We used a machine-learned model to estimate what the named method would give for every value below; these are not calculations or measurements. Some random noise has been added.

Modelling a complex of a substitutional fluorine impurity and an oxygen interstitial in Ge with surrogate DFT-HSE06, one finds that the binding energy (positive if they attract) (between neutral defects) is 1.60 eV.
When the cobalt–selenium complex (Co(i)–Se(Si)) in zinc-blende SiGe (chemically ordered alloy) is treated with surrogate DFT-HSE06, the binding energy (neutral defects, isolated defects minus complex) is about 0.7 eV.
In the case of an interstitial hafnium atom complexed with tellurium on a lattice site (Hf_i–Te_Si) in Si-I, the complex binding energy for neutral defects (positive = bound) from surrogate DFT-HSE06 is about 0.66 eV.
The surrogate DFT-HSE06 number for the binding energy (positive if they attract) (between neutral defects) of a substitutional In impurity complexed with a substitutional Ti impurity in Si-I is 0.18 eV.
Applied to the C interstitial neighboring the Mn interstitial in zinc-blende Si0.5Ge0.5 (F-43m, no. 216, an ordered alloy), surrogate DFT-HSE06 gives the E_bind (neutral pair from neutral constituents, positive = bound) as 1.6 eV.
The surrogate DFT-HSE06 value of the trapping energy (energy released when the neutral cluster binds one more neutral interstitial) for a monovacancy with three S substituted in its first shell in silicon (Si) with the Ni interstitial attached is 1.8 eV.
If you need the pairing energy (isolated defects minus complex) for neutral defects for Bi on Ge's site next to Zn on Ge's site in zinc-blende SiGe (F-43m, an ordered alloy), surrogate DFT-HSE06 gives 1.5 eV.
In this work, the binding energy (positive if they attract) (between neutral defects) for an Y-on-Ge substitution paired with a Ga-on-Si substitution (YGe–GaSi) in zinc blende Si₀.₅Ge₀.₅ (long-range-ordered alloy) at the surrogate DFT-HSE06 level is 0.7 eV.
Using surrogate DFT-HSE06, we find that the binding energy (positive if they attract) (between neutral defects) for a complex of substitutional vanadium and interstitial Ag in diamond cubic Si is 0.7 eV.
Within the surrogate DFT-HSE06 approximation, the sequential binding energy (energy with which the preformed neutral cluster holds one further neutral interstitial) for the vacancy-centred Be4V cluster in diamond-cubic germanium (Fd-3m, no. 227) after capturing one Ta atom in an interstitial position takes the value about 2.59 eV.
In this work, the complex binding energy (neutral defects, isolated defects minus complex) for a P–Sr defect pair (P_Si–Sr_Si) in Si at the surrogate DFT-HSE06 level is 1.7 eV.
Result for an extra vanadium atom between lattice sites bound to a vacancy whose nearest neighbours include one Se in diamond-cubic germanium (Fd-3m, #227), surrogate DFT-HSE06 level, interstitial binding energy (relative to the existing neutral cluster and a distant neutral interstitial, positive if bound): 2.81 eV.
